# Output of a DFT surrogate for known or invented materials (not first-principles results)

## SiTc$_{8}$In (I4/mmm)
ML-DFT (PBEsol) results
ΔH$_{f}$: -0.06 eV per atom

## NbTlO$_{4}$ (P2$_{1}$)
ML-r²SCANh results
ΔH$_{f}$: -1.98 eV per atom

## La$_{6}$Sb$_{4}$PtRh$_{8}$W (P2$_{1}$/m)
ML-DFT (r2SCAN) results
ΔH$_{f}$: -0.93 eV per atom

## CaCd$_{4}$F$_{10}$ (I4/mmm)
ML-DFT (r2SCAN) results
ΔH$_{f}$: -2.83 eV per atom

## Ca3Pd2Ga4 (C2/m)
ML-DFT (r2SCAN) results
ΔH$_{f}$: -0.69 eV per atom

## Ba$_{15}$Mn$_{3}$O$_{19}$ (Pmmm)
ML-DFT (r2SCAN) results
ΔH$_{f}$: -2.67 eV per atom

## ZrSe$_{5}$ (P2$_{1}$/m)
ML-DFT (r2SCAN) results
ΔH$_{f}$: -0.80 eV per atom

## Ba3Cr2O8 (Cc)
ML-r²SCAN+U results
ΔH$_{f}$: -2.72 eV per atom

## La3Ti (Pm-3m)
ML-r²SCAN+rVV10 results
ΔH$_{f}$: 0.17 eV per atom

## Na$_{2}$TlNiO$_{4}$ (P2/m)
ML-r²SCAN+U results
ΔH$_{f}$: -1.27 eV per atom

## Tm$_{2}$Ni$_{3}$Si (P6$_{3}$/mmc)
ML-DFT (r2SCAN) results
ΔH$_{f}$: -0.66 eV per atom

## Ag$_{18}$Bi$_{5}$CoSe$_{18}$ (P1)
ML-r²SCAN+rVV10 results
ΔH$_{f}$: -0.16 eV per atom

## W$_{3}$CrPt$_{8}$ (Pmmm)
ML-DFT (r2SCAN) results
ΔH$_{f}$: -0.30 eV per atom

## Y4PtAsSe2 (P2/m)
ML-DFT (r2SCAN) results
ΔH$_{f}$: -1.77 eV per atom

## NiIn$_{2}$S$_{4}$ (C2/m)
ML-DFT (r2SCAN) results
ΔH$_{f}$: -0.66 eV per atom

## CdSnAsGe (R3m)
ML-r²SCAN+rVV10 results
ΔH$_{f}$: 0.02 eV per atom

## Gd7LuCo16Ge8N8 (Cmcm)
ML-DFT (r2SCAN) results
ΔH$_{f}$: -0.68 eV per atom

## AgAuAl (Cmcm)
ML-DFT (r2SCAN) results
ΔH$_{f}$: -0.22 eV per atom

## Ru2Ni6Au (Fmmm)
ML-DFT (r2SCAN) results
ΔH$_{f}$: 0.13 eV per atom

## Mg$_{15}$OsSi$_{16}$O$_{48}$ (Cm)
ML-DFT (r2SCAN) results
ΔH$_{f}$: -2.82 eV per atom

## La$_{3}$LiO (Cmcm)
ML-DFT (r2SCAN) results
ΔH$_{f}$: -1.17 eV per atom

## Ba2MnS3 (Pnma)
ML-DFT (r2SCAN) results
ΔH$_{f}$: -2.03 eV per atom

## HfTeSe$_{4}$ (Ia$\bar{3}$)
ML-DFT (r2SCAN) results
ΔH$_{f}$: -0.73 eV per atom

## ThRh$_{2}$ (P6$_{3}$/mmc)
ML-DFT (r2SCAN) results
ΔH$_{f}$: -0.85 eV per atom